## MgCF6 (space group P-1)
ML-r2SCAN+U results
mean electron effective mass: 0.79 electron masses

## BiF6PdTl (space group #102)
ML-DFT-r2SCAN results
mean electron effective mass: 10.8 electron masses

## Mg4IrO6 (space group R-3c)
ML-DFT-HSE06 results
mean electron effective mass: 3.3 electron masses

## NpO6SrZr (space group #163)
ML-DFT-r2SCAN results
mean electron effective mass: 25.6 electron masses

## AlMo(BO3)2 (space group R-3)
ML-r2SCAN+U results
mean electron effective mass: 4.3 electron masses

## CsI3Np (space group #60)
ML-r2SCAN+U+rVV10 results
mean electron effective mass: 2.19 electron masses

## MgNa2SSe3Ti (space group #8)
ML-DFT-r2SCAN results
mean electron effective mass: 1.44 electron masses

## Rb3HgI5 (space group I4/mcm)
ML-r2SCAN+rVV10 results
mean electron effective mass: 0.55 electron masses